formula	symmetry	functional	result
MgSb2PdO6	R3	ML-r2SCAN	mean phonon frequency 346 cm-1
rhombohedral CMgN₂	R-3m, #166	ML-r2SCAN shifted to the HSE06 gap	estimated excess of the optical onset over the energy gap 1.093 eV
Sc6CrO12	R-3	ML-r2SCAN+rVV10	cohesion energy 6.69 eV per atom
trigonal Co₂IrSb₆	P-31m, #162	ML-r2SCAN	interband ε2 at 0.5 eV 26.3